None of the values below was calculated or measured; each is a machine-learned estimate of what the named method would yield. Some random noise has been added.

The short answer is that the ML-r2SCAN+rVV10 relaxed film-substrate work of separation for Zn(0001) on rhombohedral trifluoride-type AlF3(01-12) with a sheet density of 1.2e15 H atoms per cm² trapped beneath the film (remark: this method failed a lab check: a work of adhesion's change between two substrates) is 0.4 J/m2.
Within the ML-HSE06 approximation, the binding energy (positive if they attract) (between neutral defects) for the Mo–Fe complex (Mo_{In}–Fe_{In}) in ZB InP takes the value about 0.3 eV.
For the Zn-on-Si substitution at the buried interface of TiGe2-covered Si(111) (remark: an idealized interface), ML-r2SCAN gives the segregation energy as about -1.8 eV.
Checked the ML-HSE06 Eb for neutral defects (positive means attraction) for the complex formed by a vacant B site and an interstitial Hf atom in hexagonal BN and got about 10.5 eV.
Result for a single Pt interstitial at the plane of contact between a-Si0.6Ca0.4O1.16N0.29 and SiGe(001) (remark: an idealized interface; a learned potential made the glass), ML-r2SCAN level, dopant segregation energy (positive if the dopant prefers the semiconductor interior to every interface site): about -1.55 eV.
Checked the ML-r2SCAN relaxed film-substrate work of separation for an interface holding 0.67 ML of C between Bi(0001) and molybdenum disilicide-type MoSi2(101) (remark: not checked against measurements) and got 0.6 J/m2.
For reference, the ML-r2SCAN+rVV10 relaxed separation work for In(101) deposited over 7.3 B atoms per square nanometre on C49-type ZrSi2(001) (remark: this method has passed no lab check, and failed one on pairs that react) is 1.07 J/m2.
The energy of segregation (dopant at the optimal interface site minus dopant in the semiconductor) that ML-r2SCAN assigns to interstitial Ta at the junction of Mg and SiGe(110) (remark: an idealized interface) is about -1.1 eV.
ML-HSE06 binding energy (positive if they attract) (between neutral defects) for Au on Ce's site next to interstitial Zr in ceria (CeO2) (Fm-3m): 5.4 eV.
Turning to S on a host lattice site at the interface that Si(110) forms with VGe2 (remark: an idealized interface), the ML-r2SCAN interfacial segregation energy (energy at the preferred interface site, taking the semiconductor interior as zero) amounts to -2.9 eV.
Going by ML-r2SCAN, the segregation energy (dopant energy at the best interface site minus that inside the semiconductor) for a substitutional Sn atom sitting between the Y (hcp) film and the SiGe(001) surface (remark: an idealized interface) should be -0.3 eV.
In the case of a monovacancy with one Be and three Se substituted in its first shell in Ge, the cluster binding energy (isolated neutral vacancy and dopants minus the neutral cluster) from ML-HSE06 is 7.6 eV.
Density functional theory with ML-r2SCAN puts the interfacial segregation energy for an interstitial O atom at the buried interface of Au-covered Ge(111) (remark: an idealized interface) at about -0.1 eV.
The ML-r2SCAN prediction for the segregation energy (energy change on moving the dopant from inside the semiconductor to its most stable interface site) of NiSi (MnP type) on Ge(110) with an interstitial Ag atom at the interface (remark: an idealized interface) is -2.4 eV.
